A fitted model's guesses for materials that may not exist (not simulated directly):

When MnTe2MoS5 [P42/m] is calculated with ML-r2SCAN+rVV10, the formation enthalpy with spin-orbit coupling is -0.48 eV atom⁻¹.
We ran ML-r2SCAN+rVV10 on NH4AuBr3 [Pmc21] and found that its formation enthalpy with spin-orbit coupling is -0.44 eV atom⁻¹.